Properties predicted by machine learning for real and hypothetical materials (not simulated directly):

According to ML-r2SCAN+rVV10, Cu3NbTe2S2 [Cmm2] (at 300 K) has a phonon frequency below which 50% of the heat is carried of 38.4 cm⁻¹.
According to ML-r2SCAN+U, Co2V(PO4)3 [C2/c] (at 300 K) has a phonon frequency below which 50% of the heat is carried of 75.5 cm⁻¹.
According to ML-r2SCAN, Mg6HfSe8 [Fm-3m] (at 300 K) has a phonon frequency below which 50% of the heat is carried of 50.3 cm⁻¹.
At the ML-r2SCAN level, K3Pr2YU3O15 [P21] (at 300 K) shows a phonon frequency below which 50% of the heat is carried of 41.5 cm⁻¹.